Surrogate-model predictions (not simulated directly)

Zr3As4P2WO24 (space group R3)
functional: ML-r2SCAN meta-GGA
remark: without LO-TO splitting
highest-frequency Γ mode without LO–TO splitting: 1169 1/cm

Lu3Zn8P2Ru3O25 (space group P-1)
functional: ML-r2SCAN meta-GGA
remark: without LO-TO splitting
highest-frequency Γ mode without LO–TO splitting: 938 1/cm

trigonal Hg₂ZnP₂ (space group P3m1, trigonal)
functional: ML-r2SCAN meta-GGA
remark: without LO-TO splitting
highest-frequency Γ mode without LO–TO splitting: 322 1/cm

GaNi21SnGe5 (space group P2/m)
functional: ML-r2SCAN meta-GGA
remark: without LO-TO splitting
highest-frequency Γ mode without LO–TO splitting: 312 1/cm